Machine-learning estimates, not calculations

ML-r²SCAN+rVV10 run on F-43m TaRuSb(110) on P21/c As2Se3(010) finished: work of separation (WoS) = 1.35 J/m²
ML-r²SCAN+rVV10 run on orthorhombic Pd3B (001)/cubic HoTl (100) junction finished: work of separation (WoS) = 3.63 J/m²
ML-r²SCAN+rVV10 run on Sc(0001) on SiC(110) (zinc blende structure) (remark: this method failed its lab check) finished: interfacial cleavage energy = 4.06 J/m²
ML-r²SCAN+rVV10 run on hexagonal ZrB2 (11-20)/rutile IrO2 (101) junction finished: work of separation (WoS) = 4.18 J/m²
ML-r²SCAN+rVV10 run on Pm-3n V3Ge(111) on R-3m Pt3Te4(0001) finished: work of separation (WoS) = 2.73 J/m²
ML-r²SCAN+rVV10 run on tetragonal NbPd3 (101)/cubic SrPd2 (111) junction finished: work of separation (WoS) = 2.6 J/m²
ML-r²SCAN+rVV10 run on hexagonal Tc (0001)/orthorhombic SrCaSi (001) junction (remark: this method failed a lab check: work of separation) finished: work of separation (WoS) = 2.32 J/m²
ML-r²SCAN+rVV10 run on trigonal NiTe2 (0001)/cubic MgAu (110) junction finished: work of separation (WoS) = 1.02 J/m²
ML-r²SCAN+rVV10 run on cubic Nb3Sn (111)/rhombohedral CdCl2 (0001) junction (remark: this method failed a lab check: work of separation) finished: work of separation (WoS) = 0.6 J/m²
ML-r²SCAN+rVV10 run on hexagonal Nb2GaC (0001)/tetragonal SnO2 (100) junction (remark: this method failed a lab check: work of separation) finished: work of separation (WoS) = 4.35 J/m²
ML-r²SCAN+rVV10 run on cubic Laves phase PrPt2 (100)/fcc Al (110) junction finished: work of separation (WoS) = 3.41 J/m²
ML-r²SCAN+rVV10 run on rock-salt PaN (100)/rhombohedral GeTe (11-20) junction (remark: this method failed a lab check: work of separation) finished: work of separation (WoS) = 1.51 J/m²
ML-r²SCAN+rVV10 run on monoclinic ZrSe3 (001)/trigonal SiO2 (10-10) junction finished: work of separation (WoS) = 0.41 J/m²
ML-r²SCAN+rVV10 run on P6/mmm TaB2(10-11) on I4/mmm Gd2BiO2(101) finished: work of separation (WoS) = 1.62 J/m²
ML-r²SCAN+rVV10 run on CsCl-type TbZn (100)/fcc Th (111) junction finished: work of separation (WoS) = 2.49 J/m²
ML-r²SCAN+rVV10 run on Ru(0001) on N-ended Ta2N(−12−11) (ε-Fe2N structure) (remark: this method has passed no lab check, and failed one on pairs that react) finished: interfacial cleavage energy = 4.46 J/m²
ML-r²SCAN+rVV10 run on rutile CoF2 (100)/rhombohedral AlF3 (01-12) junction finished: work of separation (WoS) = 1.45 J/m²
ML-r²SCAN+rVV10 run on orthorhombic ZrPtGe (001)/cubic V3Sn (111) junction finished: work of separation (WoS) = 4.19 J/m²
ML-r²SCAN+rVV10 run on P4/mmm CoPt(001) on Fm-3m NdS(100) finished: work of separation (WoS) = 2.55 J/m²
ML-r²SCAN+rVV10 run on Ag(001) on NaTaO3(001) (orthorhombic perovskite structure) (remark: this method failed a lab check: a work of adhesion's change between two substrates) finished: interfacial cleavage energy = 0.65 J/m²
ML-r²SCAN+rVV10 run on hexagonal LiPd (0001)/rhombohedral Ca2PI (10-14) junction (remark: this method failed a lab check: work of separation) finished: work of separation (WoS) = 1.3 J/m²
ML-r²SCAN+rVV10 run on rhombohedral Pd20Te7 (11-20)/β-Lu2Si2O7 (110) junction (remark: this method failed a lab check: work of separation) finished: work of separation (WoS) = 0.78 J/m²
ML-r²SCAN+rVV10 run on bcc V (100)/orthorhombic Cr3C2 (001) junction finished: work of separation (WoS) = 4.89 J/m²
ML-r²SCAN+rVV10 run on P4/mbm V3B2(100) on I-42d AgGaS2(101) (remark: this method failed a lab check: work of separation) finished: work of separation (WoS) = 3.04 J/m²
ML-r²SCAN+rVV10 run on Pm-3m Cu3Au(111) on Cmce Ga(001) finished: work of separation (WoS) = 2.11 J/m²
ML-r²SCAN+rVV10 run on cubic V3Ge (100)/rhombohedral InSe (0001) junction (remark: this method failed a lab check: work of separation) finished: work of separation (WoS) = 1.81 J/m²
ML-r²SCAN+rVV10 run on P63/mmc TiSe(10-10) on P-6m2 GaSe(0001) (remark: this method failed a lab check: work of separation) finished: work of separation (WoS) = 0.24 J/m²
ML-r²SCAN+rVV10 run on orthorhombic YSi (001)/cubic HfB12 (100) junction finished: work of separation (WoS) = 2.97 J/m²
ML-r²SCAN+rVV10 run on MAX-phase Ti2GaN (0001)/hexagonal V2AlC (0001) junction finished: work of separation (WoS) = 6 J/m²
ML-r²SCAN+rVV10 run on interface between Sc (0001) and Mo-terminated Mo3Si (001) (remark: this method has passed no lab check, and failed one on pairs that react) finished: interfacial cleavage energy = 3.56 J/m²
ML-r²SCAN+rVV10 run on Pm-3m TmTl(110) on P21/c MoO2(100) finished: work of separation (WoS) = 2.52 J/m²
ML-r²SCAN+rVV10 run on tetragonal TiGa3 (001)/bcc Cs (100) junction finished: work of separation (WoS) = 0.64 J/m²